ML-r²SCAN+U predicts that HfZr2Cu3O9 (Ibca) has a net spin moment of 0.001 Bohr magnetons per atom.